Estimates, from a fitted model

# ML-estimated total thermal conductivity [W/(cm K)]; ML-estimated bulk modulus [gigapascals]
SrCl2O6 = 0.017 29
InSiTe2.91Se0.09 = 0.0064 31
LaAuPt0.05Si0.96 = 0.043 100
Se0.06S0.94 = 0.015 10
YbMg2O2 = 0.034 100
NiSnSb2 = 0.24 73
Na4In2Ge8O21 = 0.026 80
Na4LaSbS6O7 = 0.012 35
Y3Ni6Ga2 = 0.09 110
Ca4GdAl3O10 = 0.021 120
PAuSe4 = 0.021 15
Sn0.62Ge0.38Se = 0.009 37
Ag12Sb4O13 = 0.0068 46
SiPb3O5 = 0.014 41
Ca2HfF8(H2O)6 = 0.013 41
LiTl9Pb3IBr15 = 0.0026 18